- V2AlC on diamond(001): ML-r2SCAN meta-GGA interface energy 2.7 J/m²
- amorphous Y49Zr45Hf6 oxide: ML-r2SCAN meta-GGA (remark: a learned potential made the glass) static dielectric constant 21
- (100) Ag2ZnGeSe4 surface in #31: ML-r²SCAN+rVV10 ionization potential 5.6 eV
- CaUO4 in #74: ML-r²SCAN+U and HSE06 static permittivity 16
- (010) Sc3YTa12O36 surface in #8: ML-r2SCAN meta-GGA ionization potential 7.1 eV
- rhombohedral Sb2Te3 (0001) with a trigonal Pr2O3 (0001) overlayer: ML-r²SCAN+rVV10 with HSE06 band edges (remark: 4f levels left out) valence offset (film less substrate) -1.8 eV
- Cu3Se2O6Cl2 in bilayer form: ML-r²SCAN+rVV10 (remark: this method failed a lab check) work of separation 0.27 J/m²
- Al0.3125Ga0.6875As0.75Sb0.25/Si1−xGex (x = 0.5625) heterojunction (substrate: Ge(110)): ML-HSE06+SOC (remark: this method failed a lab check) electron barrier from the first layer into the second -0.3 eV